Estimates from a network trained on simulations for possibly hypothetical materials (not simulated directly).

formula	space group	method	refractive index
Mg2Ti3ZnO4F10	Pm	ML-r²SCAN	1.7
ZnMnSc4Se8	F-43m	ML-r2SCAN and HSE06	2.6
Hf2SnO6	P31m	ML-r2SCAN, of the electrons alone, at long wavelengths	2.1
BaCaNF	R3m	ML-r²SCAN	2.1
Ti6Be2Ge6Ru9C	R3m	ML-HSE06	4.7
Mg3SO6	P21	ML-HSE06	1.64
TlSn2Cl5	I4/mcm	ML-HSE06	2.1
NdSbO4	C2/c	ML-r²SCAN	2.0
BaNb2O3(TaO4)2	R-3m	ML-HSE06	2.1
VOCl3	P212121	ML-r²SCAN	1.9
SrCuInSeTe2	Cmcm	ML-HSE06	3.1
CaZr3Nb3AlO16	P1	ML-HSE06, on the structure from r2SCAN+U, of the electrons alone, at long wavelengths	2.1
Ra2ZnBi2	Ibam	ML-r2SCAN and r2SCAN+rVV10	3.6
Ba2Ca2Sb2O	I4/mmm	ML-r2SCAN and r2SCAN+rVV10	2.8
SrMgGe2N4	P-1	ML-HSE06	2.2
Ba3FeSbO7	P21/c	ML-HSE06	2.0
Li2Cr2GeS6	C2/m	ML-HSE06	2.6
Nd2PdTiO6	C2/m	ML-r²SCAN	2.4
Be2BiF7	Imm2	ML-r2SCAN0, of the electrons alone, at long wavelengths	1.48
ClAsS2	R-3	ML-r²SCAN	2.2
AgBiO2	R-3	ML-r²SCAN	2.4
BiGaCr2S6	P21/m	ML-r2SCAN and PBEsol+U	3.2
germanium carbide	P4122	ML-r2SCANh, of the electrons alone, at long wavelengths	2.8
Rb3Tl2F7	P3m1	ML-HSE06	1.56